Machine-learning estimates, not calculations

ML-predicted r2SCAN+rVV10 gives the orthorhombic CuTe (001)/oP10-CrB4 (101) interface a work of separation of 0.75 J/m².
ML-predicted r2SCAN+rVV10 gives the hexagonal C (0001)/tetragonal Nd2O2Te (103) interface (remark: this method failed a lab check: work of separation) a work of separation of 0.26 J/m².
ML-predicted r2SCAN+rVV10 gives the tetragonal MoSi2 (001)/hcp Er (0001) interface a work of separation of 3.93 J/m².
ML-predicted r2SCAN+rVV10 gives Pm-3m BaMoO3(111) on P4/mbm Nb3Si2(100) a work of separation of 3.31 J/m².
ML-predicted r2SCAN+rVV10 predicts that the body-centered cubic Mo (110)/CrVO4-type InVO4 (001) interface (remark: this method failed a lab check: work of separation) has a work of separation of 2.61 J/m².
ML-predicted r2SCAN+rVV10 predicts that the cubic LaZn (111)/body-centered cubic Nb (110) interface has a work of separation of 2.65 J/m².
ML-predicted r2SCAN+rVV10 predicts that the α-V3S (110)/cubic Li2Te (110) interface (remark: this method failed a lab check: work of separation) has a work of separation of 0.89 J/m².
ML-predicted r2SCAN+rVV10 gives the orthorhombic VB (010)/orthorhombic FeB (110) interface a work of separation of 5.01 J/m².
ML-predicted r2SCAN+rVV10 predicts that the hexagonal Pt2B (10-10)/hexagonal perovskite Ba5Nb4O15 (0001) interface (remark: this method failed a lab check: work of separation) has a work of separation of 1.16 J/m².
ML-predicted r2SCAN+rVV10 gives Cmmm Ta5B6(010) on Fm-3m VN(100) a work of separation of 2.56 J/m².
ML-predicted r2SCAN+rVV10 gives the fcc Cu (100)/CsCl-type YAg (110) interface a work of separation of 2.84 J/m².
ML-predicted r2SCAN+rVV10 gives the cubic Fe4N (110)/trirutile-type Bi2MgO6 (101) interface (remark: this method failed a lab check: work of separation) a work of separation of 4.97 J/m².